The numbers that follow are not calculations or measurements: all are machine-learned estimates of what the specified method would give. Some random noise has been added.

For a pair of adjacent defects in bulk 2H-WS2 comprising a single F atom replacing S and B occupying one W site (remark: all defects neutral), ML-predicted HSE06 gives the pairwise binding energy as 2.2 eV.
The pair binding energy that ML-predicted HSE06 assigns to a defect pair in β-Si3N4 with H at an interstitial site next to interstitial Ti (remark: all defects neutral) is 2.02 eV.
According to ML-predicted HSE06, the association energy (energy released on pairing, with all species neutral) for Zr occupying one B site directly beside one Ru atom in an interstitial position in bulk hexagonal BN equals 1.47 eV.
For the F_O substitutional defect and Mo at an interstitial site side by side in hexagonal La2O3, the defect binding energy (pair and separate parts all uncharged, positive means bound) expected from ML-predicted HSE06 is 0.1 eV.
With ML-predicted HSE06, the neutral-pair binding energy for ZrSiO4 with a single Pt atom replacing Si sitting right next to the Zn_Si substitutional defect is 1.70 eV.
For a single Cu atom replacing Zr as a nearest neighbour of H at an interstitial site in ZrSiO4 (I41/amd) (remark: all defects neutral), we find the ML-predicted HSE06 pairwise binding energy to be 5.4 eV.
For F on the Se sublattice and one Be atom in place of a host W atom in adjacent positions in the bulk 2H-WSe2 lattice, ML-predicted HSE06 gives the defect binding energy (pair and separate parts all uncharged, positive means bound) as 2.35 eV.
For a single B atom replacing Cd and interstitial Co side by side in CdTe (F-43m), we find the ML-predicted HSE06 binding energy (cost of moving the two defects far apart, all species neutral) to be 2.1 eV.
The ML-predicted HSE06 result for the defect binding energy (pair and separate parts all uncharged, positive means bound) of the nearest-neighbour pair of one Al atom adsorbed on the sheet and an extra B atom on the monolayer in monolayer MoS2 is 1.55 eV.
The ML-predicted HSE06 prediction for the defect binding energy (pair and separate parts all uncharged, positive means bound) of the first-neighbour pair formed by a single Au atom replacing Al and a single W atom replacing Al in Al2O3 (R-3c) is 3.0 eV.
Applied to the nearest-neighbour configuration of a single Sb atom replacing As and a single Au interstitial in GaAs (F-43m), ML-predicted HSE06 gives the defect binding energy (pair and separate parts all uncharged, positive means bound) as 0.2 eV.
Result for the 1NN complex of the C_i defect with a single Cu atom replacing La in LaAlO3 (R-3c), ML-predicted HSE06 level, neutral binding energy (referenced to the two isolated neutral defects, positive if pairing is favoured): about 3.49 eV.
Here the binding energy (separated minus paired, all defects neutral) for the centre in CeO2 resulting from the capture of an extra Ag atom between lattice sites by an empty O lattice site is given by ML-predicted HSE06 as 0.8 eV.
The ML-predicted HSE06 number for the pair binding strength (energy by which the neutral pair lies below its separate neutral constituents) of a single C atom replacing Zn next to substitutional Mo on the Zn site in ZnS is about 1.38 eV.
If ML-predicted HSE06 is used for the H_Te substitutional defect next to the Cu_i defect in zinc-blende CdTe (remark: all defects neutral), the resulting pairwise binding energy is 1.1 eV.
With the ML-predicted HSE06 functional, the pair stabilization energy (energy saved by combining two neutral defects into a neutral complex) for an extra W atom on the monolayer adjacent to an extra W atom on the monolayer in monolayer WSe2 works out to 0.92 eV.
The value we adopt for the ML-predicted HSE06 defect binding energy (pair and separate parts all uncharged, positive means bound) of Pt on the Ga sublattice adjacent to substitutional La on the Ga site in GaAs (F-43m) is 0.5 eV.
Property: binding energy (separated minus paired, all defects neutral); system: interstitial Zn captured by a single O vacancy in orthorhombic Si2N2O; ML-predicted HSE06 value: about 2.4 eV.
